Calculated results with some random noise added

approximate HSE06 gives C on Si's site next to interstitial H in 4H-SiC (P63mc) a binding energy (positive if they attract) (C_Si(0) + H_i(0) → C_Si–H_i(0)) of 2.36 eV.
approximate HSE06 gives a germanium–calcium defect pair (Ge_Al–Ca_Al) in corundum (Al2O3) a binding energy (positive if they attract) (Ca_Al(-1) + Ge_Al(+1) → Ca_Al–Ge_Al(0)) of 0.73 eV.
approximate HSE06 predicts that a vacancy of Mo next to a vacancy of S in 2H-MoS2 (P63/mmc) (remark: v_Mo–v_S(-3) may not be converged) has a transition level above valence band (-2/-3) of 1.9 eV.
approximate HSE06 predicts that Ti on Hf's site next to a vacancy of Hf in HfSiO4 (I41/amd) (remark: Ti_Hf–v_Hf(-4) may not be converged) has a transition level above valence band (-2/-4) of 2.16 eV.
approximate HSE06 gives an oxygen vacancy (V_O) in hexagonal La2O3 a transition level above valence band (0/-2) of 5.24 eV.
approximate HSE06 predicts that an oxygen divacancy (V_O–V_O) in o-HfO2 (Pca21) has a binding energy (positive if they attract) (v_O(+2) + v_O(+2) → v_O–v_O(+4)) of 0.01 eV.
approximate HSE06 predicts that interstitial chromium diffusion in MgO (3+ charge state, unpaired electrons: 3) (remark: 1 of the search's elastic bands or relaxations gave no result, which could hide a lower path; In r2SCAN a form with the displaced host atom further from the guest, or the host further rearranged, lies up to 0.8 eV below the lowest compact form) has a migration barrier (in all three dimensions) of 1.68 eV.
approximate HSE06 predicts that a potassium interstitial defect (K_i) in low quartz (O2Si) (remark: the host may rearrange around K_i(-1)) has a transition level above valence band (+1/-1) of 6.6 eV.
approximate HSE06 gives yttrium substituting for aluminum (Y_Al) in AlN (remark: at or just beyond a band edge in HSE06) a transition level above valence band (0/-1) of 6.22 eV.
approximate HSE06 gives a silicon–carbon defect pair (Si_Ga–C_O) in β-Ga2O3 (remark: C_O–Si_Ga(+5) may not be converged) a binding energy (positive if they attract) (C_O(+4) + Si_Ga(+1) → C_O–Si_Ga(+5)) of -0.81 eV.
approximate HSE06 gives Si on Ga's site next to Zn on Ga's site in zinc-blende GaAs (F-43m) a binding energy (positive if they attract) (Fermi level at the valence band's top) of 0.51 eV.
approximate HSE06 gives a tellurium–aluminum defect pair (Te_Si–Al_Si) in Si a binding energy (positive if they attract) (Al_Si(-1) + Te_Si(+1) → Al_Si–Te_Si(0)) of 0.95 eV.
approximate HSE06 gives Mg on Ti's site next to Mg on Ti's site in anatase TiO2 (I41/amd) (remark: the host may rearrange around Mg_Ti–Mg_Ti(-1)) a binding energy (positive if they attract) (Mg_Ti(-1) + Mg_Ti(0) → Mg_Ti–Mg_Ti(-1)) of 0.87 eV.
approximate r²SCAN gives interstitial gold diffusion in bixbyite O3Y2 (Ia-3) (1- charge state) a migration barrier (in all three dimensions) of 1.4 eV.
approximate r²SCAN predicts that interstitial oxygen diffusion in GaSb (neutral charge state) has a migration barrier (in all three dimensions) of 1.32 eV.
approximate HSE06 predicts that a vacancy–sodium defect pair (V_Te–Na_Cd) in CdTe has a binding energy (positive if they attract) (Na_Cd(-1) + v_Te(0) → Na_Cd–v_Te(-1)) of 0.38 eV.
approximate HSE06 predicts that a nitrogen–magnesium defect pair (N_O–Mg_Al) in rhombohedral AlLaO3 (R-3c) has a binding energy (positive if they attract) (Mg_Al(-1) + N_O(+4) → Mg_Al–N_O(+3)) of 1.22 eV.
approximate r²SCAN predicts that interstitial oxygen diffusion in Cu has a migration barrier (in all three dimensions) of 0.74 eV.
approximate HSE06 predicts that a beryllium divacancy (V_Be–V_Be) in wurtzite BeO (P63mc) (remark: v_Be–v_Be(+1) can rearrange into a lower defect; the host may rearrange around v_Be–v_Be(+1); v_Be–v_Be can rearrange into a lower defect) has a binding energy (positive if they attract) (v_Be(0) + v_Be(+1) → v_Be–v_Be(+1)) of 0.61 eV.
approximate HSE06 gives a nitrogen–nitrogen defect pair (N_O–N_O) in OZn (remark: the host may rearrange around N_O–N_O(+3); the host may rearrange around N_O(+3)) a binding energy (positive if they attract) (N_O(0) + N_O(+3) → N_O–N_O(+3)) of 4.01 eV.
approximate HSE06 gives B migration by the interstitial mechanism in Si2N2O (Cmc21) (orthorhombic, charge -1) a migration barrier (within the (0 0 1) plane) of 3.69 eV.
approximate HSE06 predicts that a tin–lithium defect pair (Sn_Ga–Li_Ga) in GaN has a binding energy (positive if they attract) (Li_Ga(0) + Sn_Ga(+1) → Li_Ga–Sn_Ga(+1)) of 0.27 eV.
approximate HSE06 predicts that a hydrogen–chlorine defect pair (H_i–Cl_O) in cuprite (Cu2O) has a binding energy (positive if they attract) (Fermi level at mid-gap) of 1.5 eV.
approximate HSE06 gives a vacancy–silicon defect pair (V_P–Si_Ga) in GaP (remark: Si_Ga–v_P can rearrange into a lower defect; v_P can rearrange into a lower defect) a binding energy (positive if they attract) (Fermi level at the valence band's top) of -0.84 eV.